These calculated values have been blurred a little, so none is exact

[approximate r2SCAN] indium(III) oxide (In₂O₃) (No. 206), fluorine–vacancy pair moving on the oxygen sublattice, bixbyite, +1 charge state (remark: r2SCAN's barrier changed by -0.48 eV from the smaller supercell to the larger, so it may not be converged in the cell's size; The final single points moved r2SCAN's barrier by +0.17 eV, so it depends on the k-points, or on which electronic state a run finds; At the lowest form or the saddle a carrier is only weakly bound, and spreads over much of the supercell): migration barrier (in all three dimensions) = 1.1 eV
[approximate r2SCAN] cobalt (Co) (No. 194), rhenium–vacancy pair moving on the cobalt sublattice, hcp: migration barrier (in all three dimensions) = 0.84 eV
[approximate r2SCAN] SiC (P63mc), F migration by the interstitial mechanism, 4H, charge -1: migration barrier (within the (0 0 1) plane) = 2.36 eV
[approximate HSE06] cadmium telluride (CdTe), Naᵢ migration, +1 charge state: migration barrier (in all three dimensions) = 0.32 eV
[approximate r2SCAN] lithium tantalate (LiTaO₃) (No. 161), Brᵢ migration, rhombohedral, -1 charge state (remark: In r2SCAN another form that isn't compact lies up to 0.5 eV below the one that the barrier counts from; The lowest form's or the saddle's largest moves, in the smaller cell and then in HSE06, add up to over 0.8 Å, so HSE06's value is less sure): migration barrier (in all three dimensions) = 1.34 eV
[approximate r2SCAN] silicon nitride (Si₃N₄) (No. 176), Snᵢ migration, β-phase, +2 charge state: migration barrier (along [0 0 1]) = 0.05 eV
[approximate r2SCAN] aluminum arsenide (AlAs), Brᵢ migration, +1 charge state: migration barrier (in all three dimensions) = 1.24 eV
[approximate r2SCAN] Si (Fd-3m), He migration by the interstitial mechanism, diamond-cubic, charge 0: migration barrier (in all three dimensions) = 1.29 eV
[approximate r2SCAN] scandia (Sc₂O₃) (No. 206), Heᵢ migration, bixbyite, neutral: migration barrier (in all three dimensions) = 1.07 eV
[approximate HSE06] yttria (Y₂O₃) (No. 206), Sᵢ migration, bixbyite, +2 charge state: migration barrier (in all three dimensions) = 1.41 eV
[approximate r2SCAN] zirconium dioxide (ZrO₂) (No. 14), Moᵢ migration, monoclinic, +2 charge state, unpaired electrons: 2 (remark: In HSE06 the form with 0 unpaired electrons is 0.13 eV lower, and its own barrier is 3.35 eV): migration barrier (along [1 0 1]) = 2.14 eV
[approximate r2SCAN] tungsten diselenide (WSe₂) (No. 194), Ptᵢ migration, bulk 2H, neutral: migration barrier (within the (0 0 1) plane) = 1.19 eV
[approximate r2SCAN] hafnia (HfO₂) (No. 29), titanium–vacancy pair moving on the hafnium sublattice, polar orthorhombic, -4 charge state: migration barrier (along [0 0 1]) = 2.26 eV
[approximate HSE06] molybdenum disulphide (MoS₂) (No. 194), Crᵢ migration, bulk 2H, +1 charge state, unpaired electrons: 5: migration barrier (within the (0 0 1) plane) = 0.45 eV
[approximate r2SCAN] gallium nitride (GaN), Inᵢ migration, +3 charge state (remark: In r2SCAN a form with the displaced host atom further from the guest, or the host further rearranged, lies up to 0.3 eV below the lowest compact form): migration barrier (within the (0 0 1) plane) = 1.24 eV
[approximate r2SCAN] YF3 (Pnma), Pd migration by the interstitial mechanism, orthorhombic, charge 0: migration barrier (along [0 1 0]) = 0.42 eV
[approximate r2SCAN] ZrSiO4 (I41/amd), Ru migration by the interstitial mechanism, zircon-type, charge +2 (remark: At the highest saddle the closed shell isn't the lowest electronic state; If the spin changes on the way, to 2 unpaired electrons, the barrier in r2SCAN could be as low as 1.82 eV; If the spin changes on the way, to 2 unpaired electrons, the barrier in HSE06 could be as low as 1.93 eV): migration barrier (along [0 0 1]) = 2.46 eV
[approximate r2SCAN] gallium arsenide (GaAs), zinc–vacancy pair moving on the gallium sublattice, -4 charge state (remark: The guest and the vacancy have formal charges of one sign, so they may repel, and be kept together only by the definition): migration barrier (in all three dimensions) = 1.91 eV
[approximate HSE06] tin monoxide (SnO) (No. 129), Crᵢ migration, tetragonal, neutral, unpaired electrons: 2 (remark: At the lowest form or the saddle a carrier is only weakly bound, and spreads over much of the supercell; If the spin changes on the way, to 4 unpaired electrons, the barrier in r2SCAN in the smaller cell could be as low as 1.52 eV): migration barrier (within the (0 0 1) plane) = 2.03 eV
[approximate r2SCAN] Al2O3 (C2/m), H migration by the interstitial mechanism, θ-phase, charge -1: migration barrier (along [0 1 0]) = 1.39 eV
[approximate r2SCAN] ZnS (F-43m), P migration by the interstitial mechanism, zinc-blende, charge -1: migration barrier (in all three dimensions) = 0.7 eV
[approximate HSE06] boron arsenide (BAs) (No. 216), magnesium–vacancy pair moving on the boron sublattice, zinc-blende, -4 charge state (remark: The guest and the vacancy have formal charges of one sign, so they may repel, and be kept together only by the definition; The r2SCAN search in 216 sites also met a path whose top is at only about 3.3 eV; The program warned of excitonic_instability at the lowest form or on the highest hop, so an electronic state may not be the lowest; At the highest saddle the closed shell isn't the lowest electronic state; In r2SCAN a state with 2 unpaired electrons is lower at the lowest form or the saddle, and no path was calculated in it): migration barrier (in all three dimensions) = 4.43 eV
[approximate r2SCAN] zinc telluride (ZnTe), selenium–vacancy pair moving on the tellurium sublattice, neutral: migration barrier (in all three dimensions) = 1.75 eV
[approximate r2SCAN] aluminum nitride (AlN), sulfur–vacancy pair moving on the nitrogen sublattice, +2 charge state (remark: The guest and the vacancy have formal charges of one sign, so they may repel, and be kept together only by the definition): migration barrier (within the (0 0 1) plane) = 4.75 eV
[approximate HSE06] boron nitride (BN) (No. 194), Fᵢ migration, hexagonal, -1 charge state: migration barrier (within the (0 0 1) plane) = 0.92 eV
[approximate r2SCAN] indium phosphide (InP), Arᵢ migration, neutral: migration barrier (in all three dimensions) = 0.96 eV
[approximate r2SCAN] TiO2 (P42/mnm), vanadium migration by the interstitial mechanism, rutile, charge +5 (remark: In r2SCAN a form with the displaced host atom further from the guest, or the host further rearranged, lies up to 0.3 eV below the lowest compact form): migration barrier (along [0 0 1]) = 0.77 eV
[approximate r2SCAN] TiSi2 (Fddd), Pd migration by the vacancy mechanism, C54, on Ti's site, paired with a vacancy of Ti: migration barrier (in all three dimensions) = 4.83 eV
[approximate r2SCAN] disilicon dinitride oxide (Si₂N₂O) (No. 36), Znᵢ migration, orthorhombic, neutral: migration barrier (along [0 0 1]) = 0.78 eV
[approximate r2SCAN] gallium phosphide (GaP), Sᵢ migration, neutral: migration barrier (in all three dimensions) = 1.29 eV
[approximate r2SCAN] HZO (HfZrO₄) (No. 7), Agᵢ migration, ordered ferroelectric, +2 charge state, unpaired electrons: 1: migration barrier (along [1 0 0]) = 2.03 eV
[approximate r2SCAN] GeO2 (P3121), Fe migration by the interstitial mechanism, α-quartz, charge +2, unpaired electrons: 4: migration barrier (along [0 0 1]) = 0.29 eV